Estimates, from a fitted model

ML-estimated energy gap [electron volts]
In1.96Ir0.04O3 = 3.06
hexagonal SrZn2BN3 (space group P63/mmc) = 2.53
SnS0.74Se0.26 = 1.02
K2HgSe2(Na2O)2 = 2.10
VTiF4 = 3.66
BiTeI0.6Br0.4 = 0.49
CeTmSe3 = 1.10
ZnTe0.9Mo0.1O4 = 3.35
AlCoSb3S7 = 1.15
Cu0.6Ag1.4CdGeS4 = 2.04
Cs3Sb2Cl2.4I6.6 = 2.16
GaAs0.56P0.44 = 1.95
Na3AgSn3Se8 = 1.76
NdCaCuS3 = 2.34
Ce8Y2S15 = 1.35
CsCeAl6S11 = 2.83
CdGeN2 = 2.24
CoSnS = 0.23
PdHgSeBr = 1.73
NaLaP4O12 = 7.76
orthorhombic Na2Zn3Te4 (space group Ibam) = 2.27
Yb0.99Gd0.01O2H = 4.50
Ru2PbW2O9 = 1.11
Ca0.23Mn2.77O4 = 1.81
CeO2N0.004Cl0.0002 = 3.27
Pb0.4Ca0.3Sr0.294Ba0.006MoO4 = 3.50
orthorhombic ScS4P (space group Ibam) = 2.46
Pb2Sn4O9F2 = 3.44
In0.02Ga0.98N = 3.18
CaPbO3 = 2.32
Zn2BBrN2 = 3.66
Al0.99Ga0.01Sb = 1.66